## Ru2Cu2O5 in P2_1, no. 4
ML-r2SCAN meta-GGA results
estimated band-gap energy: 0.00 eV

## Hf4ZrN6 in Cmcm, no. 63
ML-r2SCAN meta-GGA results
plasma energy: 3.56 eV